# Output of a DFT surrogate for materials that may not exist (not calculations)

compound, space group, functional, result
KBa(BH4)3, Pna21, ML-r2SCAN, strongest infrared line wavenumber 2236 1/cm
Rb2RuF6, Fm-3m, ML-r²SCAN+rVV10, V/N 17 Å³/atom
Zr2Cr4Si5 (zirconium chromium silicide), Ibam, ML-r2SCAN, universal anisotropy index A^U 0.09
intermetallic Ba2IrRh3Sn4, P-4m2, ML-r2SCAN, imaginary part of the interband dielectric function at 5 eV 5.9